A fitted model's guesses (not simulated directly)

1. Zr<sub>15</sub>Si(10-11) slab (No. 187): ML-r2SCAN surface energy 1.83 J m-2
2. PdGeIrO<sub>6</sub>(10-12) slab (No. 163): ML-r2SCAN surface energy 1.17 J m-2
3. Hf<sub>2</sub>VBi<sub>2</sub>(301) slab (No. 127): ML-r2SCAN surface energy 0.74 J m-2
4. Ba<sub>2</sub>GeS<sub>4</sub>(117) slab (No. 70): ML-r2SCAN+rVV10 surface energy 0.49 J m-2
5. Ta<sub>2</sub>MnO<sub>6</sub>(001) slab (No. 15): ML-r2SCAN+rVV10 surface energy 1.29 J m-2
6. Zn<sub>2</sub>PdCu<sub>3</sub>(01-15) slab (No. 166): ML-r2SCAN surface energy 1.43 J m-2
7. TiNi<sub>4</sub>P<sub>2</sub>(110) slab (No. 136): ML-r2SCAN+rVV10 surface energy 2.24 J m-2
8. ScTi<sub>2</sub>C<sub>3</sub>(10-12) slab (No. 164): ML-r2SCAN surface energy 1.62 J m-2
9. Sc2Pd9Te (P4/mmm), (101) surface: ML-r2SCAN surface energy 1.48 J m-2
10. Ir<sub>2</sub>Si(001) slab (No. 62): ML-LDA surface energy 2.61 J m-2
11. ordered MgAl<sub>0.75</sub>In<sub>0.25</sub>(116) slab (No. 139): ML-r2SCAN surface energy 0.74 J m-2
12. CsTl<sub>3</sub>Se<sub>2</sub>(001) slab (No. 12): ML-r2SCAN surface energy 0.11 J m-2